Approximate values: calculated results with some random noise added.

Checked the approximate r2SCAN site-energy difference ΔE (Al0.25Ga0.75As interior − GaAs interior) for the Al0.25Ga0.75As/GaAs(001) heterostructure with an interfacial As atom replaced by Bi (sheet concentration of 1.56×10¹⁴ atoms/cm²) and got about 0.22 eV.
Going by approximate HSE06, the site-energy difference ΔE (In0.25Ga0.75As interior − GaAs interior) for an interstitial fluorine atom at the interface of In0.25Ga0.75As grown on (001)-oriented GaAs (sheet concentration of 1.56×10¹⁴ atoms/cm²) should be about -0.13 eV.
With approximate r2SCAN, the site-energy difference ΔE (In0.5Al0.5P interior − In0.5Ga0.5P interior) for Zn in place of Al, Ga or In at the interface of In0.5Al0.5P on In0.5Ga0.5P(001) (1.55×10¹⁴ per cm²) is about 0.19 eV.
If you need the E(impurity in Ge) − E(impurity in Si) for Cu as an interstitial at the interface of Ge on Si(110) (1.59×10¹⁴ per cm²) (remark: another sort of site lies lower), approximate HSE06 gives 0.42 eV.
In approximate HSE06, the site-energy difference ΔE (In0.25Ga0.75N interior − GaN interior) associated with the In0.25Ga0.75N/GaN(0001) heterostructure with an interfacial N atom replaced by Sb (sheet concentration of 2.85×10¹⁴ atoms/cm²) is -0.49 eV.
In this work, the solute partitioning energy from germanium into Si0.5Ge0.5 for thallium replacing germanium or silicon at the interface of Si0.5Ge0.5 grown on (001)-oriented germanium (sheet concentration of 1.55×10¹⁴ atoms/cm²) (remark: the alloy is an ordered stand-in) at the approximate r2SCAN level is 0.2 eV.
The approximate r2SCAN data give the solute partitioning energy from silicon into Si0.75Ge0.25 for an interfacial Be_Ge or Be_Si defect in the Si0.75Ge0.25/Si(001) heterostructure (sheet concentration of 1.69×10¹⁴ atoms/cm²) (remark: the alloy is an ordered stand-in) as -0.41 eV.
In the case of an interfacial B_Ge or B_Si defect in the Si0.75Ge0.25/Si(110) heterostructure (sheet concentration of 1.19×10¹⁴ atoms/cm²) (remark: the alloy is an ordered stand-in), the solute partitioning energy from silicon into Si0.75Ge0.25 from approximate r2SCAN is -0.11 eV.
[approximate r2SCAN] The site-energy difference ΔE (In0.5Al0.5P interior − In0.5Ga0.5P interior) for the In0.5Al0.5P/In0.5Ga0.5P(001) heterostructure with an interfacial P atom replaced by As (sheet concentration of 1.55×10¹⁴ atoms/cm²) is 0.0 eV.
In approximate HSE06, the site-energy difference ΔE (Al0.5Ga0.5As interior − GaAs interior) associated with Te in place of As at the interface of Al0.5Ga0.5As on GaAs(001) (1.56×10¹⁴ per cm²) is 0.0 eV.
For Cd in place of Al or Ga at the interface of AlN on GaN(0001) (2.85×10¹⁴ per cm²), the approximate r2SCAN site-energy difference ΔE (AlN interior − GaN interior) is about 0.1 eV.
What does approximate HSE06 give for the site-energy difference ΔE (In0.25Ga0.75As interior − GaAs interior) of interfacial Sn occupying Ga or In lattice sites in the In0.25Ga0.75As/GaAs(001) heterostructure (sheet concentration of 1.56×10¹⁴ atoms/cm²)? about -0.14 eV.
Density functional theory with approximate HSE06 puts the site-energy difference ΔE (In0.5Ga0.5As interior − InP interior) for Sb in place of As or P at the interface of In0.5Ga0.5As on InP(001) (1.43×10¹⁴ per cm²) at -0.1 eV.
For interfacial Al occupying Ga or In lattice sites in the In0.5Ga0.5P/GaAs(001) heterostructure (sheet concentration of 1.56×10¹⁴ atoms/cm²), the site-energy difference ΔE (In0.5Ga0.5P interior − GaAs interior) at the approximate HSE06 level of theory is -0.16 eV.
We report the approximate r2SCAN site-energy difference ΔE (Al0.25Ga0.75N interior − GaN interior) for the Al0.25Ga0.75N/GaN(0001) heterostructure with an interfacial N atom replaced by Sb (sheet concentration of 2.85×10¹⁴ atoms/cm²) as 0.46 eV.
In this work, the site-energy difference ΔE (Al0.25Ga0.75N interior − GaN interior) for Be in place of Al or Ga at the interface of Al0.25Ga0.75N on GaN(0001) (2.85×10¹⁴ per cm²) at the approximate r2SCAN level is 0.03 eV.
For F as an interstitial at the interface of GaAs on Ge(001) (1.55×10¹⁴ per cm²), approximate r2SCAN gives the solute partitioning energy from germanium into GaAs as about -0.32 eV.
